ML-DFT (r2SCAN) gives Au2KCsTe2 (Amm2) a r2SCAN band gap before spin-orbit correction of 1.4 eV.

ML-DFT (r2SCAN) gives Cs2TlScF6 (Fm-3m) a r2SCAN band gap before spin-orbit correction of 5.6 eV.

ML-DFT (r2SCAN) predicts that Cd2TmNaO4 (Cc) (remark: 4f levels left out) has a r2SCAN band gap before spin-orbit correction of 1.5 eV.

ML-DFT (r2SCAN) predicts that TaAlCaSrO6 (F-43m) has a r2SCAN band gap before spin-orbit correction of 4.2 eV.

ML-DFT (r2SCAN) gives Sn2Pt2TaY (Pmn21) a r2SCAN band gap before spin-orbit correction of 0.8 eV.

ML-DFT (r2SCAN) gives DyOHCl2 (P21/m) (remark: 4f levels left out) a r2SCAN band gap before spin-orbit correction of 5.3 eV.

ML-DFT (r2SCAN) gives Ga6Mg3CaSO15 (Imm2) a r2SCAN band gap before spin-orbit correction of 2.8 eV.

ML-DFT (r2SCAN) gives TaCs3Te4 (Pnma) a r2SCAN band gap before spin-orbit correction of 2.0 eV.

ML-DFT (r2SCAN) gives CuRb4KSb2 (R-3m) a r2SCAN band gap before spin-orbit correction of 1.3 eV.

ML-DFT (r2SCAN) predicts that Ta2K6Te4SO3 (Fmm2) has a r2SCAN band gap before spin-orbit correction of 2.0 eV.

ML-DFT (r2SCAN) predicts that CsLi2AsS4 (I-42m) has a r2SCAN band gap before spin-orbit correction of 2.3 eV.

ML-DFT (r2SCAN) gives AuBaF6 (C2/m) a r2SCAN band gap before spin-orbit correction of 1.1 eV.